Estimates for ideal, clean interfaces

crystal; method; remark; result
P63/mmc C(0001) on Pm-3m LaPd3(110); ML-r2SCAN+rVV10; -; work of separation (WoS) 0.76 J/m2
I4₁/amd Sn(101)/Ibam Ba₂ZnSb₂(011) junction; ML-r2SCAN+rVV10; this method failed a lab check: work of separation; work of separation (WoS) 0.91 J/m2
Fm3̄m K₂SiF₆(111)/P3̄m1 MgI₂(0001) junction; ML-r2SCAN+rVV10; -; work of separation (WoS) 0.16 J/m2
R3̄m PtCoO₂(011̄2)/Im3̄m Na(100) junction; ML-r2SCAN+rVV10; -; work of separation (WoS) 1.38 J/m2
Cmcm V₂B₃(010)/I4̄2d CuBSe₂(110) junction; ML-r2SCAN+rVV10; this method failed a lab check: work of separation; work of separation (WoS) 2.59 J/m2
P6₃/mmc Ti₃Al(0001)/Fm3̄m Co₂FeAl(110) junction; ML-r2SCAN+rVV10; -; work of separation (WoS) 4.59 J/m2
I4/mcm CuAl₂(110)/Cmcm TaB(111) junction; ML-r2SCAN+rVV10; -; work of separation (WoS) 3.48 J/m2
P63/m Nb3Se4(10-10) on Pnma LaYO3(001); ML-r2SCAN+rVV10; this method failed a lab check: work of separation; work of separation (WoS) 1.3 J/m2
Pm3̄m VRh₃(111)/Pnma GdAlO₃(110) junction; ML-r2SCAN+rVV10; this method failed a lab check: work of separation; work of separation (WoS) 1.54 J/m2
P6₃/mmc Cd(101̄0)/Pnma SrHfO₃(001) junction; ML-r2SCAN+rVV10; this method failed a lab check: work of separation; work of separation (WoS) 0.65 J/m2
P6₃/mmc Tl(101̄0)/Pnma ZrPtGe(001) junction; ML-r2SCAN+rVV10; -; work of separation (WoS) 1.7 J/m2
Fm-3m HfO2(111) on P42/mnm MgH2(100); ML-r2SCAN+rVV10; -; work of separation (WoS) 0.95 J/m2
P21/m ZrTe3(001) on Pm-3m PrB6(111); ML-r2SCAN+rVV10; -; work of separation (WoS) 0.55 J/m2
R-3m PdCoO2(0001) on Pnma ScAlO3(100); ML-r2SCAN+rVV10; this method failed a lab check: work of separation; work of separation (WoS) 2.44 J/m2
Fm-3m Co2MnAl(111) on I-42m Ag2BaGeS4(100); ML-r2SCAN+rVV10; this method failed a lab check: work of separation; work of separation (WoS) 2.06 J/m2
Im3̄m Fe(110)/P6/mmm YGa₂(101̄1) junction; ML-r2SCAN+rVV10; -; work of separation (WoS) 3.2 J/m2
P3̄m1 Mg₃Sb₂(0001)/P4₂/mnm GeO₂(101) junction; ML-r2SCAN+rVV10; -; work of separation (WoS) 1.92 J/m2
Pm3̄m YPt₃(110)/I4/mcm W₅Si₃(110) junction; ML-r2SCAN+rVV10; -; work of separation (WoS) 4.65 J/m2
Fm3̄m Ir(111)/I4₁/a SrMoO₄(101) junction; ML-r2SCAN+rVV10; this method failed a lab check: work of separation; work of separation (WoS) 0.73 J/m2
Immm LiC(101)/P4/nmm SrTiN₂(001) junction; ML-r2SCAN+rVV10; -; work of separation (WoS) 1.02 J/m2
Fd-3m ScNi2(111) on Fm-3m Al(111); ML-r2SCAN+rVV10; -; work of separation (WoS) 4.4 J/m2
Fm3̄m VN(100)/P6₃/mmc Zr₂InN(0001) junction; ML-r2SCAN+rVV10; -; work of separation (WoS) 3.76 J/m2
Cu₃Au(111) on a Sn-terminated CaSnO₃(010) substrate; ML-r2SCAN+rVV10; this method failed a lab check: a work of adhesion's change between two substrates; interfacial cleavage energy 1.44 J/m2
I4/mcm Zr2Si(001) on Pmmn CrSBr(001); ML-r2SCAN+rVV10; this method failed a lab check: work of separation; work of separation (WoS) 0.84 J/m2
Pm3̄m LuMg(100)/F4̄3m ZnSe(110) junction; ML-r2SCAN+rVV10; this method failed a lab check: work of separation; work of separation (WoS) 2.31 J/m2
I4/mcm Mo₂B(211)/Fm3̄m YH₂(110) junction; ML-r2SCAN+rVV10; -; work of separation (WoS) 2.33 J/m2
C2/m TaTe₂(201̄)/P6₃/mmc CrSb(0001) junction; ML-r2SCAN+rVV10; -; work of separation (WoS) 1.11 J/m2
R3̄m Ba₃V₂O₈(0001)/P3₁21 BeF₂(101̄0) junction; ML-r2SCAN+rVV10; -; work of separation (WoS) 0.49 J/m2
P4/mmm TiAl(001)/F4̄3m BN(111)B junction; ML-r2SCAN+rVV10; this method failed a lab check: work of separation; work of separation (WoS) 4.41 J/m2
P4/mbm Nb₃Si₂(110)/P4/mbm Mo₃B₂(100) junction; ML-r2SCAN+rVV10; -; work of separation (WoS) 4.99 J/m2
Fm3̄m TbTe(100)/P3̄m1 Tm₂O₂S(0001) junction; ML-r2SCAN+rVV10; this method failed a lab check: work of separation; work of separation (WoS) 1.1 J/m2
Cr(110) on a CoSi(001) substrate; ML-r2SCAN+rVV10; this method has passed no lab check, and failed one on pairs that react; interfacial cleavage energy 4.09 J/m2